Machine-learning estimates for known or invented materials

formula & theory & remark & ΔE_f [eV/atom] \\
\hline
amorphous Mg0.5Nb0.27Hf0.23Ox & ML-r2SCAN+rVV10 & a learned potential made the glass & -3.1 \\
amorphous Zn0.67Ga0.13In0.12Sn0.08Ox & ML-r2SCAN+rVV10 & a learned potential made the glass & -1.7 \\
amorphous Co–Fe–Ta–P (34 at.% Co, 24 at.% Fe, 24 at.% Ta and 18 at.% P) & ML-DFT-r2SCAN & a learned potential made the glass & -0.2 \\
amorphous C92B8 at 3.021 g/cm³ & ML-r2SCAN+rVV10 & a learned potential made the glass & 0.6 \\
amorphous Zr–Se–S (23 at.% Zr, 33 at.% Se and 44 at.% S) & ML-r2SCAN+rVV10 & a learned potential made the glass & -0.9 \\
amorphous Ge9Te79Se12 & ML-r2SCAN+rVV10 & a learned potential made the glass & 0.1 \\
amorphous silicon-carbon (11 at.% Si and 89 at.% C, mass density 2.207 g cm⁻³) & ML-r2SCAN+rVV10 & a learned potential made the glass & 0.6 \\
amorphous Hf0.38Ti0.25Si0.19Al0.18Ox & ML-r2SCAN+rVV10 & a learned potential made the glass & -3.4 \\
amorphous copper-antimony (10 at.% Cu and 90 at.% Sb) & ML-r2SCAN+rVV10 & a learned potential made the glass & 0.1 \\
amorphous Si75Zr25 oxynitride with 65% N & ML-r2SCAN+rVV10 & a learned potential made the glass & -1.8 \\
amorphous Hf–Si–Te (42 at.% Hf, 9 at.% Si and 49 at.% Te) & ML-r2SCAN+rVV10 & a learned potential made the glass & -0.6 \\
amorphous Ti85Y15 oxynitride with 56% N & ML-r2SCAN+rVV10 & a learned potential made the glass & -2.3 \\
amorphous lanthanum aluminum oxide (Al/(La+Al) = 0.06) & ML-r2SCAN+rVV10 & a learned potential made the glass & -3.6 \\
amorphous Co–Ge–B (60 at.% Co, 13 at.% Ge and 27 at.% B) & ML-DFT-r2SCAN & a learned potential made the glass & 0.0 \\
amorphous Ga0.45In0.29Sn0.14Ge0.12Ox & ML-r2SCAN+rVV10 & a learned potential made the glass & -1.9 \\
amorphous Sn0.34Zn0.25Ge0.21Ga0.2Ox & ML-r2SCAN+rVV10 & a learned potential made the glass & -1.8 \\
amorphous In0.73Ga0.17Sn0.07Hf0.03Ox & ML-r2SCAN+rVV10 & a learned potential made the glass & -1.9 \\
amorphous Sr-Si-W-O-N (cation ratio Sr:Si:W = 44:42:14, N/(N+O) = 0.36) & ML-r2SCAN+rVV10 & a learned potential made the glass & -2.4 \\
amorphous ZrSrOx (Zr:Sr = 85:15) & ML-r2SCAN+rVV10 & a learned potential made the glass & -3.6 \\
amorphous As35Sb22Sn12Te31 & ML-r2SCAN+rVV10 & a learned potential made the glass & 0.0 \\
amorphous B–O (45 at.% B and 55 at.% O, mass density 2.229 g cm⁻³) & ML-r2SCAN+rVV10 & a learned potential made the glass & -2.1 \\
amorphous indium zinc tin oxide (In0.54Zn0.23Sn0.23O1.5) & ML-r2SCAN+rVV10 & a learned potential made the glass & -1.7 \\
amorphous Zr–B–P (59 at.% Zr, 19 at.% B and 22 at.% P) & ML-DFT-r2SCAN & a learned potential made the glass & -0.7 \\
amorphous Ta-La-O-N (cation ratio Ta:La = 97:3, N/(N+O) = 0.42) & ML-r2SCAN+rVV10 & a learned potential made the glass & -2.3 \\